Learned estimates of DFT results for known or invented materials.

Compound  Space group  Method  Ordinary index no at 589 nm (E ⊥ c)
VLaO₃  P6₃cm  ML-r²SCAN+U shifted to the HSE06 gap  2.3
Cs2RbScCdBr8  I4/mcm  ML-r²SCAN+rVV10 shifted to the HSE06 gap  1.9
Li₂P₂SeS₃  P3m1  ML-r²SCAN shifted to the HSE06 gap  2.9
Sr2CdNiO2S2  P3m1  ML-r²SCAN shifted to the HSE06 gap  2.2
Mn₃NiMgO₈  R3̄m  ML-r²SCAN+U shifted to the HSE06 gap  2.5
Cs7O2Cl3  I4/mmm  ML-r²SCAN+rVV10 shifted to the HSE06 gap  1.7
TlHgIrCl6  P312  ML-r²SCAN+rVV10 shifted to the HSE06 gap  2.1
Cr₃MnRb₃O₈  R3̄m  ML-r²SCAN+U shifted to the HSE06 gap  2.2
PaKSeS₂  P4/mmm  ML-r²SCAN shifted to the HSE06 gap  3.2
RbCsTe  P4/nmm  ML-r²SCAN+rVV10 shifted to the HSE06 gap  2.1
Cd₃Cu₂O₅  P4̄2₁m  ML-r²SCAN+U shifted to the HSE06 gap  2.7
ZnBi₂GeO₆  P4mm  ML-r²SCAN shifted to the HSE06 gap + spin-orbit coupling  2.4
HgTa(AsO4)2  R-3  ML-r²SCAN+U shifted to the HSE06 gap  2.0
NaKTeCl₆  P312  ML-r²SCAN+rVV10 shifted to the HSE06 gap  2.0
Sr₃SbBSe₃  P6₃/mmc  ML-r²SCAN shifted to the HSE06 gap  2.8
MnRbK₂Cl₆  I4/m  ML-r²SCAN+U+rVV10 shifted to the HSE06 gap  1.8
PbCs₄Br₆  R3̄c  ML-r²SCAN shifted to the HSE06 gap + spin-orbit coupling  1.9
NbKBr₃Cl₃  R3m  ML-r²SCAN+rVV10 shifted to the HSE06 gap  2.4
MoScLuO₆  P312  ML-r²SCAN shifted to the HSE06 gap  2.4
SnY₄Te₂Se₆  P6₃mc  ML-r²SCAN+rVV10 shifted to the HSE06 gap  3.2
CrAl₃O₆  R3  ML-r²SCAN+U shifted to the HSE06 gap  1.8
La₂NHSe  I4̄m2  ML-r²SCAN shifted to the HSE06 gap  2.8
Ga₂Sr₂BaO₆  I4mm  ML-r²SCAN shifted to the HSE06 gap  2.0
RhCs₂Cl₂F₄  I4/mmm  ML-r²SCAN shifted to the HSE06 gap  1.7